Surrogate-model predictions for real and hypothetical materials

[ML-r2SCAN+rVV10 with HSE06 band edges] Os(10-10) contact to ML antimonene (remark: this method failed a lab check): electron barrier = 1.01 eV